Estimated by a model fitted to DFT

ML-predicted HSE06 gives Be on Hf's site next to interstitial C in monoclinic HfO2 (P21/c) (remark: shallow levels aren't counted) a trap depth Ec − Et (4-/2-) of 1.15 eV.